glassy As15Ge28Te57 | an ML model of a learned potential | ρ: 5.2 g cm⁻³
ZnRhBa2 (space group R3m) | ML-r2SCAN | bulk modulus B: 18 GPa
Au2PdBa5O (space group Cmc21) | ML-r2SCAN | formation energy: -1.1 eV/atom
Ti3Tl/a-ZrO2 gate stack, with 7 O/nm² at the interface | ML-r2SCAN (remark: a learned potential made the glass; this method failed a lab check) | gate electrode EWF: 3.7 eV
Nb3Se4/Si(111) Schottky contact | ML-r2SCAN with HSE06 band edges (remark: this method failed a lab check) | Schottky barrier height for electrons: 0.4 eV
PdCdLa2O6 (space group P21/c), (130) face, from the bulk band edges | ML-HSE06 | ionization potential: 6.4 eV
SbNbO4 (space group P2/c), neutral Nb vacancy (V_{Nb}), Nb-rich | ML-r2SCAN | formation energy: 12.1 eV
Ti-terminated CaTiO3(010)/Au(111) interface | ML-r2SCAN+rVV10 with HSE06 band edges | Schottky barrier height for electrons: 1.0 eV